ML-r2SCAN with HSE06 band edges gives S(N) in gallium nitride in #186 (in the growth limit that most favours this defect) (remark: further charges may be stable) a defect formation energy with EF halfway between the VBM and CBM of 0.97 eV. ML-r2SCAN+rVV10 with HSE06 band edges gives R-3m KLuS2(10-14) on P4/ncc Sr3SiO5(101) a valence band offset Ev(film) − Ev(substrate) of 1.14 eV. ML-r2SCAN, quasi-harmonic to first order gives magnesium orthosilicate in #62 a r2SCAN-calculated average linear thermal expansivity at T = 300 K of 9.1 10⁻⁶/K. ML-r2SCAN+rVV10 predicts that hexagonal V2AlC (0001) on a tetragonal SrWO4 (001) substrate (remark: this method failed a lab check) has a work of separation of 2.05 J/m². ML-DD-r2SCANH with spin-orbit coupling predicts that Rb2PtSe2 in Immm has a predicted band-gap energy of 2.43 eV. ML-r2SCAN+rVV10 predicts that monolayer HfSe2 on PdTe2 has an unrelaxed W_sep of 0.26 J/m². ML-r2SCAN+U+rVV10 predicts that BiCr2Br7Cl2 in #11 has a me* of 4.7 mₑ. ML-DFT-r2SCAN gives SnTaKSb2Se2O12 in #7 (remark: without LO-TO splitting) a maximum zone-center phonon frequency (no LO-TO splitting) of 913 1/cm. ML-DFT-r2SCAN predicts that MoInMg in P1 has an incompressibility of 91 GPa. ML-DFT-r2SCAN gives NaTl3Se2O8 in #164 a G of 11.7 GPa. ML-DFT-r2SCAN gives AlSnTe3 in P-31m (remark: without LO-TO splitting) a maximum zone-center phonon frequency (no LO-TO splitting) of 293 1/cm. ML-RPBE predicts that the (0001) facet of RhZn5Mn in #143 has a RPBE-calculated adsorption energy E_ads for OH of -0.23 eV. ML-DFT-r2SCAN gives the (100) facet of Hf10Ge3Si3 in #2 an E_vac − EF of 4.17 eV. ML-r2SCAN+rVV10 predicts that the ZrN (100)/ML ZrSe2 contact has an unrelaxed W_sep of 1.64 J/m². ML-DFT-r2SCAN predicts that LaON glass (45.5 at.% La, 27.3 at.% O and 27.3 at.% N) (remark: a learned potential made the glass) has a dielectric constant κ (static) of 28.3. ML-DFT-r2SCAN predicts that lanthanum silicon oxide glass (Si/(La+Si) = 0.25) (remark: a learned potential made the glass) has an energy of formation of -3.47 eV atom⁻¹.